These calculated values have been blurred a little, so none is exact

Q: What does approximate HSE06 give for a nearest-neighbor pair of a Ti atom occupying a Hf site and substitutional Mg on the Hf sublattice in monoclinic HfO2?
A: The distance of the -2/-3 level below the conduction band is 1.02 eV.